| Formula | Method | Remark | Electron barrier height [eV] |
|---|---|---|---|
| Zr₂Si/ZnO(0001̄) Schottky junction | ML-r2SCAN with HSE06 band edges | this method failed a lab check | 0.1 |